Machine-learning estimates, not calculations

- tetragonal Hf3Te2 (001)/tetragonal Mn3Ga (001) interface: ML-estimated r²SCAN+rVV10 work of interfacial separation 1.53 J/m^2
- scheelite-structured HfGeO4 (112)/RuAl (110) interface: ML-estimated r²SCAN+rVV10 (remark: this method failed a lab check: a work of adhesion's change between two substrates) work of separation (WoS) 2.23 J/m^2
- tetragonal MoO2 (101)/tetragonal AgInSe2 (101) interface: ML-estimated r²SCAN+rVV10 (remark: this method failed a lab check: work of separation) work of interfacial separation 1.02 J/m^2
- Pnma Cr3C(001) on P41212 SiO2(100): ML-estimated r²SCAN+rVV10 (remark: this method failed a lab check: work of separation) work of interfacial separation 3.17 J/m^2
- hexagonal Nb2AlC (0001)/tetragonal WSi2 (101) interface: ML-estimated r²SCAN+rVV10 work of interfacial separation 4.52 J/m^2
- anti-CdI2-structured Nb2C (0001)/Al (001) interface: ML-estimated r²SCAN+rVV10 (remark: this method has passed no lab check, and failed one on pairs that react) work of separation (WoS) 4.3 J/m^2
- cubic AuZn (110)/orthorhombic YFeO3 (100) interface: ML-estimated r²SCAN+rVV10 (remark: this method failed a lab check: work of separation) work of interfacial separation 1.44 J/m^2
- I-42d CuAlTe2(001) on Pnnm InS(100): ML-estimated r²SCAN+rVV10 work of interfacial separation 0.16 J/m^2
- hexagonal BaAgP (10-10)/cubic InAs (100) interface: ML-estimated r²SCAN+rVV10 work of interfacial separation 1.13 J/m^2
- cubic Rb3AuO (110)/tetragonal ZnSnP2 (110) interface: ML-estimated r²SCAN+rVV10 work of interfacial separation 0.87 J/m^2
- P4/mmm TiAl(110) on P21/m ZrTe3(001): ML-estimated r²SCAN+rVV10 work of interfacial separation 1.61 J/m^2
- orthorhombic CaTi2O4 (010)/orthorhombic MoP2 (010) interface: ML-estimated r²SCAN+rVV10 work of interfacial separation 1.85 J/m^2
- trigonal CaMg2As2 (0001)/orthorhombic Sn2S3 (001) interface: ML-estimated r²SCAN+rVV10 work of interfacial separation 0.47 J/m^2
- Pb(001) on NaTaO3(120) (orthorhombic perovskite structure): ML-estimated r²SCAN+rVV10 (remark: this method failed a lab check: a work of adhesion's change between two substrates) work of separation (WoS) 0.36 J/m^2
- cubic LiZn (100)/tetragonal InGaP2 (100) [zincblende (110)] interface: ML-estimated r²SCAN+rVV10 (remark: this method failed a lab check: work of separation) work of interfacial separation 1.39 J/m^2
- tetragonal BaTe2 (112)/hexagonal ZnO (10-10) interface: ML-estimated r²SCAN+rVV10 work of interfacial separation 0.99 J/m^2